Estimates from a network trained on simulations for known or invented materials (not calculations).

ML-r2SCAN predicts that Co9YSi3 (C2/m, No. 12) has a G-modulus of 81 GPa.
ML-PBEsol predicts that GaTa6N2 (P-31m, No. 162) has a G-modulus of 108 GPa.